These calculated values have been blurred a little, so none is exact.

We consider Fe hopping between interstitial positions in zinc-blende BAs (neutral, unpaired electrons: 2), for which the approximate HSE06 three-dimensional migration energy is 1.52 eV.
Within the approximate HSE06 approximation, the Em along [0 0 1] for Sn hopping between interstitial positions in α-quartz GeO₂ (+4 charge state) (remark: r2SCAN's barrier changed by -0.35 eV from the smaller supercell to the larger, so it may not be converged in the cell's size) takes the value 0.86 eV.
Using approximate r2SCAN, we find that the Em along [0 0 1] for Pt hopping between interstitial positions in α-quartz SiO₂ (+2 charge state) is 1.0 eV.
The three-dimensional migration energy for migration of the Zr_In–Va_In pair in bixbyite In₂O₃ (-2 charge state), according to approximate HSE06, is 2.94 eV.
At the approximate r2SCAN level, the three-dimensional migration energy for N migration by the vacancy mechanism in Si (Fd-3m, diamond-cubic, on Si's site, paired with a vacancy of Si, charge -1, unpaired electrons: 2) is 2.7 eV.
Note on P migration by the interstitial mechanism in CdTe (F-43m, zinc-blende, charge -1) (remark: In r2SCAN, at the highest saddle, a mostly filled level lies 0.28 eV above the host's conduction edge, so with that method's gap the defect may not hold this charge there): three-dimensional migration energy with approximate HSE06 is about 0.65 eV.
System: Ga hopping between interstitial positions in rock-salt MgO (+1 charge state); functional: approximate r2SCAN; three-dimensional migration energy: 0.65 eV.
Result for Al hopping between interstitial positions in zinc-blende GaP (+3 charge state), approximate r2SCAN level, three-dimensional migration energy: about 1.53 eV.
For Br hopping between interstitial positions in tetragonal SrTiO₃ (-1 charge state) (remark: r2SCAN's barrier changed by +0.34 eV from the smaller supercell to the larger, so it may not be converged in the cell's size), the three-dimensional migration energy expected from approximate r2SCAN is 1.9 eV.
According to approximate HSE06, the three-dimensional migration energy for N hopping between interstitial positions in zinc-blende BAs (-1 charge state) equals 1.8 eV.
[approximate r2SCAN] The three-dimensional migration energy for migration of the Nb_Ta–Va_Ta pair in rock-salt TaC is about 4.9 eV.
Q: What is the approximate HSE06 three-dimensional migration energy for F migration by the interstitial mechanism in SiGe (F-43m, ordered zinc-blende, charge +1) (remark: At the lowest form or the saddle a carrier is only weakly bound, and spreads over much of the supercell)? A: about 1.3 eV.
The approximate r2SCAN functional places the Em along [0 0 1] for Ti hopping between interstitial positions in β-Si₃N₄ (+2 charge state, unpaired electrons: 2) at about 0.8 eV.
When Mn hopping between interstitial positions in polar orthorhombic HfO₂ (neutral, unpaired electrons: 1) (remark: If the spin changes on the way, to 3 unpaired electrons, the barrier in r2SCAN could be as low as 1.61 eV; If the spin changes on the way, to 3 unpaired electrons, the barrier in HSE06 could be as low as 1.47 eV) is treated with approximate HSE06, the Em along [0 0 1] is about 2.36 eV.
The approximate r2SCAN number for the three-dimensional migration energy of Br hopping between interstitial positions in tetragonal SrTiO₃ (+1 charge state) (remark: The lowest form's or the saddle's largest moves, in the smaller cell and then in HSE06, add up to over 0.8 Å, so HSE06's value is less sure) is about 1.27 eV.
